Machine-learning estimates, not calculations

Formula, Symmetry, Case, Functional, Result
wurtzite ZnO, P63mc, Te on O's site next to interstitial Co, ML-HSE06, E_bind for (Te_O-Co_i)^{•••} from Te_O^{•} + Co_i^{••} (positive if bound) 0.13 eV
diamond cubic Si, Fd-3m, C on Si's site next to Pd on Si's site, ML-predicted HSE06, E_bind for (C_Si-Pd_Si)^{×} from C_Si^{×} + Pd_Si^{×} (positive if bound) 0.62 eV
β-Ga2O3, -, complex formed by cobalt in an interstitial position and a beryllium dopant on a gallium site, ML-predicted HSE06, E_bind for (Be_Ga-Co_i)^{×} from Be_Ga′ + Co_i^{•} (positive if bound) 1.05 eV
monoclinic ZrO2, P21/c, complex formed by copper in an interstitial position and a niobium dopant on a zirconium site, ML-estimated HSE06, E_bind for (Nb_Zr-Cu_i)′′ from Nb_Zr′ + Cu_i′ (positive if bound) 0.15 eV
gallium nitride GaN, -, complex formed by carbon in an interstitial position and an iron dopant on a gallium site, estimated HSE06, E_bind for Fermi level in the middle of the gap (positive if bound) 0.82 eV
zircon-type HfSiO4, -, complex formed by copper in an interstitial position and a magnesium dopant on a silicon site, surrogate HSE06, E_bind for (Mg_Si-Cu_i)′ from Mg_Si′′ + Cu_i^{•} (positive if bound) 1.32 eV
4H-SiC, -, complex formed by a chlorine dopant on a carbon site and a gold dopant on a silicon site, surrogate HSE06, E_bind for (Au_Si-Cl_C)′′ from Au_Si′′ + Cl_C^{×} (positive if bound) 3.45 eV